{"formula": "C17H10FN3O2", "sg": "P-1", "xc": "ML-r2SCAN+rVV10", "electron density-of-states effective mass [m_e]": 6.9}
{"formula": "Au3Fe8Al", "sg": "P3m1", "xc": "ML-r2SCAN", "magnitude of the spin polarisation of the Fermi-level density of states [%]": 43.7}
{"formula": "Y2BeSi2", "sg": "Pmm2", "xc": "ML-r2SCAN", "Im(ε) at 633 nm": 15.2}
{"formula": "Cu7Ni7Bi3Sb8", "sg": "F-43m", "xc": "ML-r2SCAN", "lowest plasmon frequency [eV]": 16.2}
{"formula": "MnZnS2", "sg": "Pmc2_1", "case": "sulfur self-interstitial (S_i), in the growth that favours it most", "xc": "ML-r2SCAN with HSE06 band edges", "remark": "further charges may be stable", "defect formation energy at the valence band maximum (q = +2) [eV]": 0.82}
{"formula": "Sc6Co2Cu9Pt3", "sg": "P-6m2", "xc": "ML-r2SCAN", "ε2 at 0.5 eV excluding the intraband (Drude) term": 95}
{"formula": "Mn3Ni3BiMo3Rh3", "sg": "P4/nmm", "xc": "ML-r2SCAN+rVV10", "mass per unit volume [g/cm^3]": 10.2}
{"formula": "K3NaMnBr6", "sg": "R-3c", "xc": "ML-r2SCAN+U+rVV10 shifted to the HSE06 gap", "direct absorption onset at α = 1 μm⁻¹ [eV]": 5.23}